1L-PtSe2 contacted by Al (110)
functional: ML-r²SCAN+rVV10
unrelaxed work of separation: 0.85 J/m²

monolayer antimonene on Pd(111)
functional: ML-r²SCAN+rVV10
unrelaxed work of separation: 2.09 J/m²

monolayer Bi2Te3 on Ag(111)
functional: ML-r²SCAN+rVV10
unrelaxed work of separation: 0.80 J/m²

1L-MoSe2 contacted by ZrSiS
functional: ML-r²SCAN+rVV10
unrelaxed work of separation: 0.30 J/m²